Neither calculated nor measured, every value below is a machine-learned model's estimate of what the named method would find. Some random noise has been added.

The ML-HSE06 data give the overall cluster binding energy (all species neutral, positive when more stable than the fully separated parts) for a monovacancy with one Be and two Ge substituted in its first shell in Si as 2.3 eV.
When the Au_Ge substitutional defect and an interstitial Al atom in adjacent positions in the SiGe, ordered as zinc blende (the real alloy is random) lattice is treated with ML-HSE06, the pair binding energy (neutral charge states, negative if unbound) is 2.50 eV.
As for one Hf atom in place of a host Si atom adjacent to Pd on the Si sublattice in SiGe (remark: all defects neutral), the pairwise binding energy with ML-HSE06 comes out at 0.8 eV.
The value we adopt for the ML-HSE06 binding energy (separated minus paired, all defects neutral) of SiGe with interstitial F sitting right next to substitutional S on the Si site is 1.16 eV.
If ML-HSE06 is used for the nearest-neighbour configuration of an extra Al atom between lattice sites and substitutional Mo on the Si site in silicon, the resulting defect binding energy (pair and separate parts all uncharged, positive means bound) is 2.3 eV.
